crystal	space group	theory	hydrostatic bulk modulus [GPa]
tetragonal AgAu3Zn2	P4/mmm	ML-r2SCAN	131
rhombohedral Bi3O6Sr	R-3	ML-r2SCAN	70
CeScZnAg	P-421m	ML-r2SCAN	65
cubic Al4Ge9La17N33	F-43m	ML-r2SCAN	136